# ML estimates for known or invented materials (not calculations)

* Fe(110)/Y2Si2O7(110) interface: ML-r²SCAN+rVV10 with HSE06 band edges electron barrier 2.20 eV
* Cu3Au(111)/LiYF4(101) interface: ML-r²SCAN+rVV10 with HSE06 band edges electron barrier 4.41 eV
* CuZn(110)/MgF2(110) interface: ML-r²SCAN+rVV10 with HSE06 band edges electron barrier 2.89 eV
* Ru(0001)/Ta2O5(110) interface: ML-r²SCAN+rVV10 with HSE06 band edges electron barrier 1.81 eV
* CuPd(110)/ZnWO4(010) interface: ML-r²SCAN+rVV10 with HSE06 band edges electron barrier 0.89 eV
* AgMg(110)/Pb-terminated PbTiO3(100) interface: ML-r²SCAN+rVV10 with HSE06 band edges electron barrier 0.82 eV
* CuAu(101) on MgTiO3(0001) (ilmenite structure): ML-r²SCAN+rVV10 with HSE06 band edges electron barrier 2.48 eV
* Co(0001)/GaN(11−20) interface: ML-r²SCAN+rVV10 with HSE06 band edges electron barrier 1.21 eV
* Ni(111)/TiO2-terminated BaTiO3(001) interface: ML-r²SCAN+rVV10 with HSE06 band edges electron barrier 0.14 eV
* W(110)/polar orthorhombic hafnia-type ZrO2(100) interface: ML-r²SCAN+rVV10 with HSE06 band edges electron barrier 1.47 eV
* Nb(110) on LaInO3(001) (orthorhombic perovskite structure): ML-r²SCAN+rVV10 with HSE06 band edges electron barrier 0.71 eV
* NiAl(110)/Y2Si2O7(110) interface: ML-r²SCAN+rVV10 with HSE06 band edges electron barrier 2.29 eV
* CuZn(110)/baddeleyite-type ZrO2(−111) interface: ML-r²SCAN+rVV10 with HSE06 band edges electron barrier 1.48 eV
* RuAl(110)/CaO(001) interface: ML-r²SCAN+rVV10 with HSE06 band edges electron barrier 2.47 eV
* Pt(111)/YF3(111) interface: ML-r²SCAN+rVV10 with HSE06 band edges electron barrier 5.29 eV
* W(110)/MgWO4(010) interface: ML-r²SCAN+rVV10 with HSE06 band edges electron barrier 0.48 eV
* Rh(001)/diamond-type C(111) interface: ML-r²SCAN+rVV10 with HSE06 band edges electron barrier 4.04 eV
* Ni(111)/CaWO4(001) interface: ML-r²SCAN+rVV10 with HSE06 band edges electron barrier 1.36 eV
* Re(0001)/SrO-terminated SrTiO3(001) interface: ML-r²SCAN+rVV10 with HSE06 band edges electron barrier 0.64 eV
* Rh(111) on LaScO3(010) (orthorhombic perovskite structure): ML-r²SCAN+rVV10 with HSE06 band edges electron barrier 3.49 eV
* K(110)/Ta2O5(100) interface: ML-r²SCAN+rVV10 with HSE06 band edges electron barrier 0.21 eV
* CuAu(101) on PbF2(110) (fluorite structure): ML-r²SCAN+rVV10 with HSE06 band edges electron barrier 2.61 eV
* Ni(001)/β-gallia-type Ga2O3(100) interface: ML-r²SCAN+rVV10 with HSE06 band edges electron barrier 0.48 eV
* Fe(110)/layered boron nitride-type BN(0001) interface: ML-r²SCAN+rVV10 with HSE06 band edges electron barrier 2.75 eV